Learned estimates of DFT results.

Calculations on amorphous Li17Ba10Se73 with ML-r2SCAN+rVV10 (remark: a learned potential made the glass) yield an energy of formation from the elements of -0.48 eV per atom.
Calculations on the (201) surface of AgAu5In2 (Pbam) with ML-r2SCAN yield a work function φ of 4.68 eV.
Calculations on S vacancy in Zn8In8S19 (Cm) with ML-DD-RSH-CAM (remark: further charges may be stable) yield a (+/0) charge transition level above the VBM of 0.90 eV.
With ML-r2SCAN+U, we obtain for AsCrO₃ (P1̄) a hole mass of 2.89 mₑ.
With ML-r2SCAN+rVV10, we obtain for Fm-3m MgO(100) on Fm-3m Co(100) (remark: this method failed a lab check) an interfacial work of separation of 1.14 J/m^2.
Calculations on the Cu₂MgGeTe₂Se₂ (1 0 0) surface (C2) (from the bulk band edges) with ML-r2SCAN+rVV10 yield an ionization potential of 4.77 eV.
Calculations on Na5LiB6O12 (C2) with ML-r2SCAN yield an estimated Eg of 5.00 eV.
With ML-r2SCAN, we obtain for the amorphous Al₂O₃–crystalline Nb₃WC₄ interface, interfacial oxygen 2 nm⁻² (remark: a learned potential made the glass; this method failed a lab check) an EWF of 5.12 eV.
With ML-r2SCAN on a learned potential's paths, we obtain for interstitial Cu (Cuᵢ) diffusion in Y₄Cu₅Zn (P4/mmm) (path: the easiest) a diffusion energy barrier of 0.29 eV.
Calculations on TiAl(101) on YVO4(100) (zircon structure) with ML-r2SCAN+rVV10 with HSE06 band edges yield an electron Schottky barrier of 0.28 eV.
With ML-r2SCAN, we obtain for TaCu₂N₄ (Immm) a formation energy from the elements of -0.06 eV per atom.
Calculations on a PtSn₂/c-BN(001) stack with ML-r2SCAN with HSE06 band edges (remark: this method failed a lab check) yield an electron Schottky barrier of 3.17 eV.
Calculations on the RhTe₂/1L h-BN contact with ML-r2SCAN+rVV10 with HSE06 band edges (remark: this method failed a lab check) yield an electron Schottky barrier of 3.83 eV.
With ML-r2SCANh, we obtain for Ba4HgGe11O16 (Pm) an estimated Eg of 2.30 eV.
With ML-DD-r2SCANH with spin-orbit coupling, we obtain for Ag₁₅Hg(AsO₄)(SO₄)₃Po₄ (R3) an estimated Eg of 1.50 eV.
Calculations on melt-quenched amorphous 69.3TiO₂–30.7B₂O₃ (mol%) with ML-r2SCAN+rVV10 (remark: a learned potential made the glass) yield an energy of formation from the elements of -2.93 eV per atom.
With ML-r2SCAN with HSE06 band edges, we obtain for a La_Sr center in double perovskite Sr₂YSbO₆ (at the allowed chemical potentials that minimize its formation energy) (remark: further charges may be stable) a formation energy with the Fermi level at midgap of -0.24 eV.
Calculations on Cc Cu₂SnS₃(010) on top of P2₁/c TaON(100) with ML-r2SCAN+rVV10 with HSE06 band edges yield a valence band offset (Cu₂SnS₃ relative to TaON) of 2.06 eV.
With ML-PBEsol, we obtain for Co₃NiAl₄ (P4/mmm) a ρ(300 K) of 6.2 μΩ-cm.
With ML-r2SCAN+rVV10 with HSE06 band edges, we obtain for a Mg_In center in InP (F4̄3m) (remark: further charges may be stable) a (0/−) charge transition level above the VBM of 0.04 eV.
Calculations on a Teᵢ center in BaY₂ZnTe₅ (I4/mcm) (at the allowed chemical potentials that minimize its formation energy) with ML-r2SCAN with HSE06 band edges (remark: further charges may be stable) yield a formation energy with the Fermi level at midgap of 1.70 eV.
Calculations on P4̄m2 CdZnTe₂(100) [zincblende (110)] on top of P4₂/mnm MnF₂(100) with ML-r2SCAN+rVV10 with HSE06 band edges yield a valence band offset (CdZnTe₂ relative to MnF₂) of 1.74 eV.
With an ML model of a learned potential, we obtain for amorphous Sb62Mg38 oxide a density of 4.21 g cm⁻³.
With ML-r2SCAN, we obtain for an amorphous SiO₂/HfO₂ gate stack with 75% Mo–25% V oxide dipole layer (remark: a learned potential made the glass; this method failed a lab check; the HfO2 is largely crystalline) a ΔVth of -0.240 V.
Calculations on Pnma MoO₃(100) on top of P6₃/mmc SrIn₂P₂(0001) with ML-r2SCAN+rVV10 with HSE06 band edges yield a valence band offset (MoO₃ relative to SrIn₂P₂) of -2.62 eV.
Calculations on a V_Co⁰ center in NbCo₅Ga₄ (P4/mmm) (under cobalt-rich conditions) with ML-r2SCAN yield an E_form of 0.39 eV.
Calculations on BaPtPd₄In₂ (R3) with ML-r2SCAN yield a compression modulus of 90 GPa.
Calculations on the Ca₂ScVO₆ (2 1 1̄) surface (P2₁/c) with ML-r2SCAN yield an ionization potential of 6.29 eV.
Calculations on TbTh2Si2 (P4/mbm) with ML-r2SCAN yield a shear elastic modulus of 54 GPa.
Calculations on amorphous Ti38Ge31Te17Si14 oxide with ML-r2SCAN+rVV10 (remark: a learned potential made the glass) yield a density of 3.92 g cm⁻³.
Calculations on the Lu₂FeCoC₂ (1 0 2) surface (P4₂/mcm) with ML-r2SCAN yield a work function φ of 3.54 eV.
Calculations on Ca₃Si (Cmcm) with ML-r2SCAN yield a plasma frequency ωp of 1.59 eV.